Values estimated by a neural network for known or invented materials:

1. CoLaGe (Pnma), (201) face: ML-RPBE carbon adsorption energy calculated with the RPBE functional 2.2 eV
2. LiNb6Sb4Te10 (I-43m), (110) surface: ML-RPBE oxygen adsorption energy calculated with the RPBE functional -0.9 eV
3. GeSi₂O₆ (P4₃2₁2), (001) face: ML-RPBE hydrogen adsorption energy calculated with the RPBE functional -0.4 eV
4. Sr2Y2O5 (Pnnm), (221) surface: an ML model of the study of adsorption in HSE06 (starting from r²SCAN's structures) E_ads of CO (HSE06) -0.9 eV